These calculated values have been blurred a little, so none is exact

{"formula": "diamond cubic silicon", "sg": "Fd-3m, #227", "case": "pair made of tin on a lattice site and iron in an interstitial position", "xc": "approximate HSE06 hybrid DFT", "association energy (neutral defects, energy cost of separating the pair) [eV]": -0.28}
{"formula": "monoclinic zirconia", "case": "pair made of a fluorine atom occupying an oxygen lattice site and a nitrogen atom occupying an oxygen lattice site", "xc": "approximate HSE06 hybrid DFT", "association energy (F(O)^{+1} + N(O)^{+2} -> (F(O)-N(O))^{+3}, energy cost of separating the pair) [eV]": -0.14}
{"formula": "wurtzite GaN", "sg": "P63mc", "case": "Cd on Ga's site next to Fe on Ga's site", "xc": "approximate HSE06 hybrid DFT", "association energy (neutral defects, energy cost of separating the pair) [eV]": -0.05}
{"formula": "4H-silicon carbide", "case": "pair made of a silicon antisite on the carbon site and a silicon antisite on the carbon site", "xc": "approximate HSE06 hybrid DFT", "association energy (Fermi level at the valence band maximum, energy cost of separating the pair) [eV]": 1.24}
{"formula": "sapphire (alumina)", "case": "pair made of a carbon atom occupying an oxygen lattice site and a gallium atom occupying an aluminum lattice site", "xc": "approximate HSE06 hybrid DFT", "remark": "C_O–Ga_Al(+4) may not be converged; C_O(+4) may not be converged", "association energy (C(O)^{+4} + Ga(Al)^{0} -> (C(O)-Ga(Al))^{+4}, energy cost of separating the pair) [eV]": 0.15}
{"formula": "α-quartz SiO2", "sg": "P3221", "case": "Al on Si's site next to C on O's site", "xc": "approximate HSE06 hybrid DFT", "remark": "Al_Si–C_O(0) has rearranged away from the named sites", "association energy (Al(Si)^{-1} + C(O)^{+1} -> (Al(Si)-C(O))^{0}, energy cost of separating the pair) [eV]": 1.8}
{"formula": "zinc blende gallium phosphide", "sg": "F-43m, #216", "case": "pair made of a cadmium atom occupying a gallium lattice site and a nitrogen atom occupying a phosphorus lattice site", "xc": "approximate HSE06 hybrid DFT", "association energy (Cd(Ga)^{-1} + N(P)^{0} -> (Cd(Ga)-N(P))^{-1}, energy cost of separating the pair) [eV]": 0.9}
{"formula": "bixbyite indium oxide", "sg": "Ia-3, #206", "case": "pair made of a tungsten atom occupying an indium lattice site and an indium vacancy", "xc": "approximate HSE06 hybrid DFT", "association energy (W(In)^{+3} + V(In)^{-3} -> (W(In)-V(In))^{0}, energy cost of separating the pair) [eV]": 4.24}
{"formula": "polar orthorhombic hafnium oxide", "sg": "Pca2_1, #29", "case": "pair made of a tantalum atom occupying a hafnium lattice site and hydrogen in an interstitial position", "xc": "approximate HSE06 hybrid DFT", "association energy (Ta(Hf)^{-1} + H(i)^{-1} -> (Ta(Hf)-H(i))^{-2}, energy cost of separating the pair) [eV]": 0.75}
{"formula": "monoclinic gallium oxide", "case": "pair made of a germanium atom occupying a gallium lattice site and a zirconium atom occupying a gallium lattice site", "xc": "approximate HSE06 hybrid DFT", "association energy (neutral defects, energy cost of separating the pair) [eV]": -0.92}
{"formula": "wurtzite aluminum nitride", "case": "pair made of a nitrogen vacancy and hydrogen in an interstitial position", "xc": "approximate HSE06 hybrid DFT", "association energy (V(N)^{0} + H(i)^{-1} -> (V(N)-H(i))^{-1}, energy cost of separating the pair) [eV]": 0.72}
{"formula": "CuAu-I ordered In0.5Ga0.5As", "sg": "P-4m2, #115", "case": "pair made of a beryllium atom occupying a gallium lattice site and a gallium vacancy, an ordered alloy", "xc": "approximate HSE06 hybrid DFT", "remark": "Be_Ga–v_Ga(-1) can rearrange into a lower defect; Be_Ga–v_Ga can rearrange into a lower defect; v_Ga can rearrange into a lower defect", "association energy (Be(Ga)^{-1} + V(Ga)^{-1} + h⁺ -> (Be(Ga)-V(Ga))^{-1}, energy cost of separating the pair) [eV]": -0.03}